Surrogate-model predictions

crystal	space group	system	theory	remark	result
baddeleyite-type hafnium(IV) oxide	-	C_{Hf}–S_{O}	estimated DFT-HSE06	-	binding energy Eb for neutral pair from neutral constituents (isolated defects minus complex) 2.68 eV
monoclinic ZrO2	P21/c	F on O's site next to P on Zr's site	estimated DFT-HSE06	shallow levels aren't counted	ε(2+/0) − Ev 3.96 eV
4H-carborundum	P6_3mc, #186	fluorine interstitial defect neighboring a vanadium interstitial defect	ML-DFT-HSE06	shallow levels aren't counted	ε(0/-) − Ev 2.76 eV